Learned estimates of DFT results for materials that may not exist (not first-principles results)

We ran ML-r²SCAN+rVV10 on the (1 0 -1) surface of MnPtTe4 (space group C2/m) and found that its WF is 4.95 eV.

When a neutral N vacancy in BaN2 (space group C2/c) (N-rich) is calculated with ML-r2SCAN, the E_f is 1.33 eV.

We ran ML-r²SCAN+rVV10 on C10H14Cd2Cl4AgN4O8 (space group P-1) and found that its bulk modulus B is 22.0 GPa.

When the (10-11) surface of RbZr2OTe2 (space group P-3m1) is calculated with ML-r2SCAN, the surface energy γ is 0.27 J/m^2.

When the Ti2GaN(0001)/SrNiF6(11-20) interface is calculated with ML-r²SCAN+rVV10 with HSE06 band edges (remark: this method failed a lab check), the n-type Schottky barrier is 0.57 eV.

When the (01-12) surface of PdRhTe6 (space group R-3) is calculated with ML-r²SCAN+rVV10, the WF is 4.86 eV.

We ran ML-r²SCAN with HSE06 band edges on Sb on Ge's site in CdZnGe2P4 (space group I-4) (in the growth that favours it most) (remark: further charges may be stable) and found that its defect formation energy E^f for a mid-gap Fermi level is 1.19 eV.

We ran ML-r²SCAN with HSE06's shift on amorphous Si62Sc38 oxynitride with 39% N (remark: a learned potential made the glass; this method failed a lab check) and found that its estimated E_Tauc is 4.47 eV.

We ran ML-r²SCAN+rVV10 on monolayer h-BN on NiTe2 and found that its unrelaxed separation energy per unit area is 0.25 J/m^2.

We ran ML-r2SCAN on the (1 0 2) surface of RbNa2VS4 (space group I-42m) and found that its E_ads(O) from r2SCAN is 1.42 eV.

When Re(0001) bonded to tugarinovite-type MoO2(−101) is calculated with ML-r²SCAN+rVV10 (remark: this method failed a lab check), the interfacial work of separation is 2.33 J/m^2.

When Ba3TiRuO6 (space group R-3c) is calculated with ML-r2SCAN (remark: without LO-TO splitting), the maximum zone-center phonon frequency (no LO-TO splitting) is 604 cm⁻¹.

When the In0.625Al0.25Ga0.125As/In0.75Al0.25As0.4375P0.5625 heterojunction, coherently strained to (001)-oriented InP is calculated with ML-HSE06 with spin–orbit coupling (remark: this method failed a lab check), the VBO (first layer − the second layer) is 0.24 eV.

When Mg2TaO4 (space group Immm) is calculated with ML-HSE06, the estimated bandgap energy is 1.08 eV.

When amorphous Ge–Al–O (32.2 at.% Ge, 1.3 at.% Al and 66.4 at.% O) is calculated with ML-r²SCAN with HSE06's shift (remark: a learned potential made the glass; this method failed a lab check), the estimated E_Tauc is 4.86 eV.

We ran ML-LDA on Sr23SnNb4O32 (space group Cm) and found that its enthalpy of formation is -2.94 eV atom⁻¹.

When 4H-SiC(000-1) contacted by Ti is calculated with ML-r2SCAN, the interface energy is -1.45 J/m^2.

We ran ML-r²SCAN+rVV10 on copper(II) selenide (CuSe) (space group F-43m) and found that its plasma energy is 5.97 eV.

When the a-ZrO2–HfTl interface is calculated with ML-r2SCAN (remark: a learned potential made the glass), the unrelaxed interfacial separation energy per unit area is 2.02 J/m^2.

We ran ML-r²SCAN+rVV10 with HSE06 band edges on monolayer α-In2Se3 (tetrahedral In down)/Bi(01-12) (remark: this method failed a lab check) and found that its n-type Schottky barrier is 0.29 eV.

We ran ML-r²SCAN+U and HSE06 on Fe3Al5O12 (space group Pmna) and found that its static εr is 12.0.

When the (1 0 -1) surface of NbMo2C2 (space group C2/c) is calculated with ML-r²SCAN+rVV10, the WF is 4.07 eV.

We ran ML-r2SCAN on LiMo2Ga3 (space group P4132) and found that its plasma energy is 2.29 eV.

When IrCuZn (space group C2/m) is calculated with ML-r2SCAN, the shear modulus μ is 71 GPa.